orthorhombic Cu9Ge12Pt9W2Y6 in Ibam / ML-r2SCAN / interband ε2 (0.5 eV) 55